# Neural-network predictions for materials that may not exist (not calculations)

ML-r²SCAN run on orthorhombic BaTa2Mn3Cr2F24 [P212121, orthorhombic] (remark: without LO-TO splitting) finished: ω_max(Γ) = 695 cm⁻¹
ML-r²SCAN run on ScVNi2Sn2 [Pmn21] (remark: without LO-TO splitting) finished: ω_max(Γ) = 281 cm⁻¹